ML estimates for possibly hypothetical materials

- Al$_{2}$SiTe (I-42d, #122), Te on the Si site ($\mathrm{Te_{Si}}$): ML-r²SCAN+rVV10 with HSE06 band edges (remark: further charges may be stable) transition level above valence band (+1/0) 1.51 eV
- Rb$_{2}$NaNbSe$_{4}$ (Fddd, #70): ML-r²SCAN+rVV10 mean electron effective mass 1.64 m_e
- WC on O-terminated diamond(110): ML-DFT (r2SCAN) interface energy 0.68 J/m²
- ML ZrSe$_{2}$/NbN(100) interface: ML-r²SCAN+rVV10 with HSE06 band edges (remark: this method failed a lab check) electron barrier 0.21 eV
- MoS$_{3}$ (Amm2, #38): ML-r²SCAN+rVV10 formation energy -0.61 eV/atom
- Ag (Im-3m, #229), dilute solid solution of hafnium: ML-DFT (r2SCAN) heat of solution from its element 0.67 eV
- Li2Ti2VN5 (Cm), neutral N vacancy, N-rich: ML-DFT (r2SCAN) formation energy 1.24 eV
- ML MoSi$_{2}$N$_{4}$/RuO$_{2}$(110) interface: ML-r²SCAN+rVV10 unrelaxed work of separation 0.39 J/m²